These calculated values have been blurred a little, so none is exact

crystal	symmetry	system	theory	remark	result
ordered Hf0.5Zr0.5O2	Pc	Y-W pair (Y_Zr–W_Hf), ordered alloy phase	approximate HSE06	-	binding energy ((W_Hf-Y_Zr)′ formed from W_Hf× + Y_Zr′, positive = bound) -0.24 eV
cubic yttrium oxide	Ia-3	N-N pair (N_O–N_O)	approximate HSE06	N_O–N_O(+4) may not be converged; the host may rearrange around N_O–N_O(+4)	binding energy ((N_O-N_O)•••• formed from N_O•• + N_O••, positive = bound) 2.75 eV
alpha-Al2O3	R-3c	F on O's site next to Hf on Al's site	approximate HSE06	-	binding energy ((F_O-Hf_Al)• formed from F_O• + Hf_Al×, positive = bound) 0.5 eV
zinc-blende cadmium telluride	F-43m	Cl-As pair (Cl_Te–As_Te)	approximate HSE06	the host may rearrange around As_Te–Cl_Te(+2); the host may rearrange around As_Te(+1)	binding energy (Fermi energy at the valence band edge, positive = bound) 0.26 eV
4H-silicon carbide	-	Cl-C pair (Cl_C–C_Si)	approximate HSE06	C_Si–Cl_C can rearrange into a lower defect	binding energy (neutral pair from neutral constituents, positive = bound) 2.81 eV
hafnium oxide (HfO2)	Pca21	Ta-Sr pair (Ta_Hf–Sr_Hf)	approximate HSE06	-	binding energy ((Sr_Hf-Ta_Hf)′′ formed from Sr_Hf′′ + Ta_Hf×, positive = bound) 0.36 eV
hafnon (hafnium silicate)	-	N-B pair (N_O–B_Si)	approximate HSE06	-	binding energy (neutral pair from neutral constituents, positive = bound) 1.85 eV
m-zirconia	-	Nb-Ca pair (Nb_Zr–Ca_Zr)	approximate HSE06	the host may rearrange around Ca_Zr(0)	binding energy (neutral pair from neutral constituents, positive = bound) 2.46 eV
β-gallium oxide	-	Mg-F pair (Mg_Ga–F_O)	approximate HSE06	-	binding energy ((F_O-Mg_Ga)• formed from F_O• + Mg_Ga×, positive = bound) 0.6 eV
diamond cubic silicon	Fd-3m	O-In pair (O_i–In_Si)	approximate HSE06	-	binding energy (Fermi energy at the conduction band edge, positive = bound) 0.02 eV
wurtzite ZnO	P63mc	Al on Zn's site next to Li on Zn's site	approximate HSE06	Li_Zn probably holds its hole too weakly here	binding energy ((Al_Zn-Li_Zn)× formed from Al_Zn• + Li_Zn′, positive = bound) 0.28 eV
rhombohedral perovskite lanthanum aluminate	-	oxygen–lanthanum divacancy (V_O–V_La)	approximate HSE06	-	binding energy ((V_La-V_O)× formed from V_La′′ + V_O••, positive = bound) 1.25 eV
InGaZnO4	P2/m	Al on Zn's site next to Si on Ga's site, an ordered alloy	approximate HSE06	-	binding energy ((Al_Zn-Si_Ga)•• formed from Al_Zn• + Si_Ga•, positive = bound) -0.51 eV
c-indium oxide	-	Zn-F pair (Zn_In–F_O)	approximate HSE06	-	binding energy ((F_O-Zn_In)× formed from F_O• + Zn_In′, positive = bound) 0.42 eV
low quartz (silica)	-	C-C pair (C_Si–C_Si)	approximate HSE06	C_Si–C_Si(0) may not be converged	binding energy (neutral pair from neutral constituents, positive = bound) -0.29 eV
wurtzite aluminum nitride	-	H-H pair (H_i–H_i)	approximate HSE06	-	binding energy ((H_i-H_i)′′ formed from H_i′ + H_i′, positive = bound) -0.47 eV